# Machine-learning estimates for materials that may not exist

[ML-HSE] LiAcSe2 [R-3m]: high-frequency dielectric constant = 5.51